Estimates from a network trained on simulations for possibly hypothetical materials

At the ML-DFT-r2SCAN level, AgBi2SbO6 [R3] (at 300 K) shows a Wigner coherence term as a percentage of total κ_L of 29.6.
According to ML-DFT-r2SCAN, ZnScMgTaO6 [Pc] has an elastic stiffness C44 of 71.7 GPa.
At the ML-DFT-r2SCAN level, PdCuMn4 [Cm] shows a ħω_p (intraband, unscreened) of 3.14 eV.
At the ML-DFT-r2SCAN level, BaIrSnGe [P4/nmm] shows a negative of the ratio of the real to the imaginary part of the permittivity at 633 nm of 0.30.